Output of a DFT surrogate for known or invented materials (not first-principles results):

ML-r2SCAN predicts that tetragonal Mo-Al compound MoAl₁₄ (P4₂/mnm, no. 136) has a smallest principal value of unscreened ħω_p of 3.75 eV.

ML-r2SCAN gives tetragonal scandium manganese nitride (Sc₃Mn₂N₆) (I4/mmm, no. 139) a smallest principal value of unscreened ħω_p of 0.72 eV.

ML-r2SCAN gives TmPd2Ge2 (I4/mmm) a smallest principal value of unscreened ħω_p of 4.83 eV.

ML-r2SCAN gives CaRhZn4 (Cmcm) a smallest principal value of unscreened ħω_p of 3.85 eV.

ML-r2SCAN predicts that tetragonal Sc-V-Ga compound ScVGa (P4/nmm, no. 129) has a smallest principal value of unscreened ħω_p of 1.49 eV.

ML-r2SCAN gives tetragonal rhodium tin silicide (Rh₅SnSi₂) (I4/mcm, no. 140) a smallest principal value of unscreened ħω_p of 2.67 eV.

ML-r2SCAN gives monoclinic PIr₂Cu (C2/m, no. 12) a smallest principal value of unscreened ħω_p of 3.35 eV.

ML-r2SCAN gives orthorhombic calcium chromium platinum carbide (Ca₂Cr₂Pt₃C₄) (Fmmm, no. 69) a smallest principal value of unscreened ħω_p of 1.53 eV.

ML-r2SCAN predicts that orthorhombic tantalum aluminum boride (TaAlB₂) (Amm2, no. 38) has a smallest principal value of unscreened ħω_p of 3.25 eV.

ML-r2SCAN predicts that hexagonal Zr₅Si₃O (P6₃/mcm, no. 193) has a smallest principal value of unscreened ħω_p of 2.39 eV.

ML-r2SCAN gives Cu3In2Sn (Cmcm) a smallest principal value of unscreened ħω_p of 6.63 eV.

ML-r2SCAN+rVV10 predicts that SrCa5Bi6 (P2/m) has a smallest principal value of unscreened ħω_p of 1.36 eV.

ML-r2SCAN predicts that LaPtGaAl2 (P4/nmm) has a smallest principal value of unscreened ħω_p of 3.07 eV.

ML-r2SCAN predicts that tetragonal Mg₅Zn₆Co₁₂Ag₉Au₈ (I4/mmm, no. 139) has a smallest principal value of unscreened ħω_p of 3.96 eV.

ML-r2SCAN gives tetragonal Ti-Ru-Pt-Au compound TiRuPtAu (I-4m2, no. 119) a smallest principal value of unscreened ħω_p of 3.42 eV.

ML-r2SCAN predicts that tetragonal zirconium aluminum silicide (Zr₄AlSi) (P4/mcc, no. 124) has a smallest principal value of unscreened ħω_p of 3.03 eV.